{"compound": "Cl2 F3 Mn1 Rb1 Tl1", "space_group": "Pm, monoclinic", "method": "ML-r2SCAN+rVV10 shifted to the HSE06 gap", "Abbe number (νd)": 17.3}
{"compound": "Au2 C2 Mg1", "space_group": "P-3m1, trigonal", "system": "Si atom occupying an Au lattice site (Si_Au)", "method": "ML-DD-RSH-CAM", "remark": "further charges may be stable", "E_CBM - E(0/+1) [eV]": 0.31}
{"compound": "Br2 Cu2 H2 N3 Si2", "space_group": "C2/c, monoclinic", "method": "ML-r²SCAN", "F_vib including zero-point energy at 1000 K [meV per atom]": -165}
{"compound": "TiAl3 (001) deposited on SiC (111)B (F-43m)", "method": "ML-r2SCAN+rVV10", "shortest interatomic distance across the interface [angstrom]": 2.05}